In place of calculations or measurements, all entries below give a machine-learned model's estimate of what the named method would yield. Some random noise has been added.

We report the surrogate DFT (r2SCAN) relaxed separation work for an interface holding 5.8 atoms of F per square nanometre between Ta(110) and AlF₃(101̄0) (remark: not checked against measurements) as 0.3 J m-2.
Method: surrogate r2SCAN+rVV10; property: film-substrate work of separation (including relaxation, with the impurity remaining on the surface where it is more stable); structure: NiAl(110) in contact with Li₂O(110) across an interface containing Cl at 11.3 atoms per nm² (remark: this method failed a lab check: a work of adhesion's change between two substrates); value: 0.4 J m-2.
Note on the Au(111)/Ti-ended TiB₂(0001) junction incorporating B at 12.6 atoms per nm² (remark: not checked against measurements): relaxed separation work (lower of the values for leaving the impurity on the film or on the substrate) with surrogate DFT (r2SCAN) is 1.9 J m-2.
If you need the work of separation (relaxed, with the impurity staying on whichever surface gives the lower energy) for the interface between Sb(0001) and B-ended ZrB₂(0001) containing Cl at an areal density of 8.7 nm^-2 (remark: this method has passed no lab check, and failed one on pairs that react), surrogate r2SCAN+rVV10 gives 0.57 J m-2.
We report the surrogate r2SCAN+rVV10 interfacial work of separation for an interface holding N at 13.4 atoms per nm² between AgMg(110) and Si-ended Ti₃SiC₂(0001) (remark: this method has passed no lab check, and failed one on pairs that react) as 1.24 J m-2.
